crystal; space group; method; remark; result
Ba3WO6; F-43m, No. 216; ML-HSE06; -; predicted energy band gap 4.21 eV
LiAgTcBr6; P-31c; ML-r2SCAN+rVV10; -; average electron effective mass 4.1 m_e
P63/mmc Co(10-11) on Aea2 Si2CN4(100); -; ML-r2SCAN+rVV10 with HSE06 band edges; this method failed a lab check; electron Schottky barrier 3.23 eV
Li11H16ClN3O6S2; P-1, No. 2; ML-r2SCAN+rVV10; -; average electron effective mass 0.82 m_e